At the ML-DFT (r2SCAN) level, a (2 0 -3)-oriented Gd3Pt2 surface in C2/m shows a surface energy γ of 0.97 J/m^2. At the ML-r²SCAN+rVV10 with HSE06 band edges level, BiOCl monolayer on a Co(10-10) electrode (remark: this method failed a lab check) shows a Schottky barrier height for electrons of -0.36 eV. According to ML-DFT (r2SCAN), MgAl2Te4 in I-4 has an E_f of -0.72 eV per atom. According to ML-DFT (r2SCAN), SrMn3SbF11 in C2 has a predicted energy gap of 2.86 eV. According to ML-hybrid DFT (HSE06), an Al atom occupying a Zn lattice site in spinel ZnSc2O4 (remark: further charges may be stable) has a transition level ε(0/+) measured from the VBM of 4.89 eV. According to ML-DFT (r2SCAN), TiNi6Cu in Pbam has an E_f of -0.18 eV per atom. At the ML-r²SCAN+rVV10 level, a neutral Te vacancy in Ca7Zn2As2Te6 in P-4m2 (Te-rich) shows a ΔE_f of 4.11 eV. According to ML-r²SCANh, KRhO2 in R-3m has a predicted energy gap of 2.73 eV.